| crystal | space group | method | electron-phonon resistivity at 300 K [μΩ-cm] |
|---|---|---|---|
| hexagonal La3RuBi | No. 194 | ML-DFT-PBEsol | 121 |